Estimates for ideal, clean interfaces

Compound & Theory & Remark & Work of separation W$_{sep}$ [J/m²] \\
\hline
R-3m PtCoO2(01-12) on Fm-3m CaF2(111) & ML-estimated r²SCAN+rVV10 & this method failed a lab check: work of separation & 0.69 \\
Fm-3m Pb(110) on Fd-3m Lu2Ti2O7(110) & ML-estimated r²SCAN+rVV10 & this method failed a lab check: work of separation & 0.56 \\
IrO$_{2}$(100)/YCu$_{5}$(11$\bar{2}$1) junction & ML-estimated r²SCAN+rVV10 & - & 3.41 \\
Ag(100)/Ge$_{2}$Sb$_{2}$Te$_{5}$(0001) junction & ML-estimated r²SCAN+rVV10 & this method failed a lab check: work of separation & 0.9 \\